Estimates, from a fitted model

Columns: ML-estimated hardness [gigapascals]; ML-estimated enthalpy of formation ΔH_f [eV/atom]; ML-estimated point of fusion [K]; ML-estimated highest zone-centre phonon frequency [cm-1]
GaNbS2: 3.06, -1.0, 1300, 410
VDyTaNbBaC5: 14.6, -0.51, 2400, 820
Co0.44Fe0.56B: 14.2, -0.36, 1700, 770
Ni0.7Mg0.3: 4.79, -0.19, 1300, 330
AgGdSrS3: 2.14, -1.8, 1600, 270
Mn0.8Co0.2Sb2: 3.24, -0.14, 990, 220
ErOs2: 8.5, -0.31, 2700, 260
Na0.83Fe1.72Se1.9Pd0.1: 1.76, -0.60, 1100, 300
HoBAs3 (space group R-3c): 6.4, -0.61, 1400, 660
Ta0.9Re0.1: 4.19, -0.10, 3000, 190
Co2PrB2: 8.5, -0.48, 1800, 600
Cu0.0282Rb0.0018As1.94Te2.94: 1.46, -0.05, 650, 200
Ni0.5Cu1.5Pd7: 1.64, -0.06, 1500, 230
Ho2GaNi2Sb: 6.1, -0.75, 1500, 240
Pt2HgCr2Se6: 2.37, -0.50, 1200, 280
NbTaHfC4N: 26.8, -0.8, 3200, 850
Co2Te: 3.13, -0.07, 1200, 270
Al18Mn32Co6Ni44: 4.37, -0.34, 1400, 350
As0.53P0.47: 3.20, -0.03, 910, 400
Cr0.2Fe0.4Co0.08Ni0.32: 1.74, -0.05, 1500, 300
Mo17Si31: 12.1, -0.46, 2300, 440
Ni5InSe: 3.06, -0.21, 1300, 280
Na3GaF6: 2.57, -3.1, 1200, 580
PdNiPtRh: 1.68, -0.03, 1600, 240
AgLuSrS3: 2.27, -1.8, 1600, 280
AlMn6Ge: 7.0, -0.19, 1400, 340
Cu3Se: 1.48, -0.10, 1100, 230
AuCo3: 2.33, 0.07, 1500, 240
Fe2Yb (space group Fd-3m): 3.91, -0.10, 1400, 260
Rh3VSi: 6.8, -0.62, 1700, 360
Pd0.7Ru0.3: 1.36, 0.06, 1700, 230
Pd4Ir2Sc2Si: 6.5, -0.9, 1700, 350